Estimated by a model fitted to DFT

Compound & Method & Remark & Ideal work of separation [J/m2] \\
\hline
cubic Au(100) on orthorhombic RbO(011) & surrogate r²SCAN+rVV10 & this method failed a lab check: work of separation & 0.6 \\
Fd-3m Ti2C(110) on Pm-3m CoAl(110) & surrogate r²SCAN+rVV10 & - & 3.47 \\